Machine-learning estimates, not calculations

Within surrogate r²SCAN+rVV10, P63mc GaN(11-20) on P21/m ZrS3(001) is found to have an ideal work of separation (W_sep) of 0.33 J/m².
Within surrogate r²SCAN+rVV10, tetragonal TiGa3(001) deposited on rock-salt TbAs(100) is found to have an ideal work of separation (W_sep) of 1.53 J/m².
Within surrogate r²SCAN+rVV10, tetragonal InGaP2(100) [zincblende (110)] deposited on rhombohedral NaLuS2(10-14) is found to have an ideal work of separation (W_sep) of 0.64 J/m².
cubic SrHg(100) deposited on anti-ThCr2Si2-type Gd2BiO2(103) was studied in surrogate r²SCAN+rVV10, where its ideal work of separation (W_sep) equals 1.5 J/m².
Within surrogate r²SCAN+rVV10, Pb(001) in contact with Al-terminated LiAlO2(101) (remark: this method failed a lab check: a work of adhesion's change between two substrates) is found to have a separation work of 0.56 J/m².
C2/m CoGe(110) on P42/mnm MoO2(100) was studied in surrogate r²SCAN+rVV10, where its ideal work of separation (W_sep) equals 1.59 J/m².
Fm-3m Ag(110) on Fm-3m LiF(100) was studied in surrogate r²SCAN+rVV10 (remark: this method failed a lab check: work of separation), where its ideal work of separation (W_sep) equals 0.41 J/m².
orthorhombic MoO3(100) deposited on orthorhombic Zn2SnO4(001) [spinel (100)] was studied in surrogate r²SCAN+rVV10, where its ideal work of separation (W_sep) equals 0.57 J/m².
Within surrogate r²SCAN+rVV10, fcc Cu(110) deposited on cubic ZrRh3(100) is found to have an ideal work of separation (W_sep) of 3.5 J/m².
Within surrogate r²SCAN+rVV10, C40 TaGe2(0001) deposited on cubic MgPd(111) is found to have an ideal work of separation (W_sep) of 2.84 J/m².
rhombohedral RbHoSe2(0001) deposited on rhombohedral InSe(0001) was studied in surrogate r²SCAN+rVV10, where its ideal work of separation (W_sep) equals 0.26 J/m².
Within surrogate r²SCAN+rVV10, Pm-3m LaSn3(100) on Pm-3n Nb3Sn(100) is found to have an ideal work of separation (W_sep) of 2.67 J/m².
tetragonal Zr2Ni(211) deposited on body-centered tetragonal In(001) was studied in surrogate r²SCAN+rVV10, where its ideal work of separation (W_sep) equals 2.9 J/m².
Within surrogate r²SCAN+rVV10, hexagonal La(0001) deposited on trigonal AgScSe2(10-12) (remark: this method failed a lab check: work of separation) is found to have an ideal work of separation (W_sep) of 2 J/m².
Within surrogate r²SCAN+rVV10, P6222 NbSi2(0001) on P63/mmc K3As(0001) (remark: this method failed a lab check: work of separation) is found to have an ideal work of separation (W_sep) of 0.72 J/m².
Within surrogate r²SCAN+rVV10, Pt(111) in contact with HfGeO4(112) (remark: this method failed a lab check: a work of adhesion's change between two substrates) is found to have a separation work of 1.48 J/m².
hexagonal Tm(10-11) deposited on bcc W(110) was studied in surrogate r²SCAN+rVV10, where its ideal work of separation (W_sep) equals 3.7 J/m².
bcc Nb(110) deposited on cubic Ta3Al2C(110) was studied in surrogate r²SCAN+rVV10, where its ideal work of separation (W_sep) equals 4 J/m².
Within surrogate r²SCAN+rVV10, fcc Pt(110) deposited on trigonal La2O2Se(0001) (remark: this method failed a lab check: work of separation) is found to have an ideal work of separation (W_sep) of 1.72 J/m².
Within surrogate r²SCAN+rVV10, tetragonal Zr5Te4(110) deposited on rhombohedral RbLuS2(10-11) (remark: this method failed a lab check: work of separation) is found to have an ideal work of separation (W_sep) of 0.97 J/m².
Within surrogate r²SCAN+rVV10, cubic CdSe(110) deposited on tetragonal LaCuOSe(100) is found to have an ideal work of separation (W_sep) of 0.56 J/m².
Fm-3m NbC(100) on Fm-3m VN(100) was studied in surrogate r²SCAN+rVV10, where its ideal work of separation (W_sep) equals 1.64 J/m².
I41md TaP(103) on R-3m SmSI(0001) was studied in surrogate r²SCAN+rVV10 (remark: this method failed a lab check: work of separation), where its ideal work of separation (W_sep) equals 0.23 J/m².
orthorhombic LaRh(001) deposited on orthorhombic HfGeTe4(010) was studied in surrogate r²SCAN+rVV10 (remark: this method failed a lab check: work of separation), where its ideal work of separation (W_sep) equals 1.57 J/m².